Within ML-HSE06+D3, Pb15CaTe16 in Cm is found to have an estimated band gap of 1.02 eV. PdBaLa2O6 in C2/m, No. 12 was studied in ML-HSE06, where its estimated band gap equals 3.11 eV. Within ML-evGW0, Fe3Na2RbN3 in P2_1/c, No. 14 is found to have an estimated band gap of 1.28 eV. Ni11H10N2O5S in P-1, No. 2 was studied in ML-HSE06, where its estimated band gap equals 2.39 eV. Within ML-HSE06, HgZr8Na15O24 in Cm, No. 8 is found to have an estimated band gap of 2.34 eV. Within ML-HSE06, Ta3Zr3HfP3O23 in Pna2_1, No. 33 is found to have an estimated band gap of 5.29 eV. Cu3WLi3P4 in P-43m, No. 215 was studied in ML-HSE06, where its estimated band gap equals 1.32 eV. Ba2SbN3 in C2/m was studied in ML-HSE06, where its estimated band gap equals 2.22 eV. Pt5Mn in C2/m, No. 12 was studied in ML-HSE06, where its estimated band gap equals 0.00 eV. Within ML-DD-RSH-CAM with spin-orbit coupling, Sn5Hf10Cs12O36 in P-3m1, No. 164 is found to have an estimated band gap of 6.39 eV. Within ML-HSEsol, La2SrO4 in Pnma, No. 62 is found to have an estimated band gap of 4.77 eV. CuAsS in P2_13, No. 198 was studied in ML-HSE06, where its estimated band gap equals 0.21 eV. V7AuSr8F48 in C2/m, No. 12 was studied in ML-HSE06, where its estimated band gap equals 2.59 eV. Sn2Ti3Ca2O12 in Pmmn, No. 59 was studied in ML-HSE06, where its estimated band gap equals 4.17 eV. Li5Rh3O8 in P-1 was studied in ML-G0W0 with spin-orbit coupling, where its estimated band gap equals 1.08 eV. Within ML-GW (G₀W₀@HSE06), Bi3Cu3FeIn2Te10 in Pmm2, No. 25 is found to have an estimated band gap of 0.72 eV. chromium tantalate (CrTaO4) in P2/m, No. 10 was studied in ML-HSE06, where its estimated band gap equals 3.37 eV. Within ML-HSE06, Ba3Si9Pb3S22 in P2_1/m, No. 11 is found to have an estimated band gap of 3.14 eV. vanadium nitride (VN) in P6_3/mmc, No. 194 was studied in ML-HSE06, where its estimated band gap equals 0.00 eV. Si29BAuN41 in Fddd was studied in ML-HSE06, where its estimated band gap equals 1.08 eV. Within ML-HSE06, Bi2Sn2Sm5 in Cmce, No. 64 (remark: 4f levels left out) is found to have an estimated band gap of 0.00 eV. Within ML-HSE06, NiSb3Te8Pd8 in P4/m is found to have an estimated band gap of 0.00 eV. Within ML-HSE06, MoKRbSe4 in I4/mcm, No. 140 is found to have an estimated band gap of 1.56 eV. Within ML-HSE06, SnAg4Ge3P4H12Br12 in P1, No. 1 is found to have an estimated band gap of 2.47 eV. Within ML-HSE06, Nb2Ca4O9 in P-3c1, No. 165 is found to have an estimated band gap of 5.61 eV. Within ML-HSE06, MoW2Nb3LaO12 in P-1, No. 2 is found to have an estimated band gap of 1.38 eV. Within ML-HSE06, IrAlI6 in R-3, No. 148 is found to have an estimated band gap of 2.38 eV. NaHg2GaSe2S2 in Cm was studied in ML-HSE06, where its estimated band gap equals 1.22 eV. Within ML-HSE06, C10H12O4 in Aem2, No. 39 is found to have an estimated band gap of 4.66 eV. Cd2CaSb2 in P-3m1, No. 164 was studied in ML-HSE06, where its estimated band gap equals 0.77 eV. Pt2SiP2Se in Pca21 was studied in ML-GW (G₀W₀@r2SCAN), where its estimated band gap equals 1.14 eV. WHf2O7 in P2_1, No. 4 was studied in ML-G0W0 with spin-orbit coupling, where its estimated band gap equals 4.27 eV.